Machine-learning estimates, not calculations

Q: What does ML-predicted r2SCAN+rVV10 give for Pnma Ni2Si(100) on Immm CsO(011) (remark: this method failed a lab check: work of separation)?
A: The work of separation W$_{sep}$ is 0.6 J m-2.

Task: estimate the ML-predicted r2SCAN+rVV10 result for ZnAl$_2$O$_4$(001) covered by V(110) (remark: this method failed a lab check: a work of adhesion's change between two substrates).
Answer: work of separation W$_{sep}$ 1.81 J m-2

Q: What does ML-predicted r2SCAN+rVV10 give for Fm-3m ScS(100) on Pm-3n Nb3Pt(100)?
A: The work of separation W$_{sep}$ is 2.35 J m-2.

Task: estimate the ML-predicted r2SCAN+rVV10 result for hexagonal SrIn$_2$P$_2$(10-10) on cubic CdS(110).
Answer: work of separation W$_{sep}$ 0.73 J m-2